{"formula": "As4 Mg3 Mo2", "sg": "P-3m1", "xc": "ML-r²SCAN", "E_form [eV/atom]": -0.4}
{"formula": "(100) Ag2 Ge1 Hg1 Se1 Te3 surface", "sg": "Pmmm", "xc": "ML-RPBE", "energy of hydrogen adsorption with the revised Perdew–Burke–Ernzerhof (RPBE) functional [eV]": 0.6}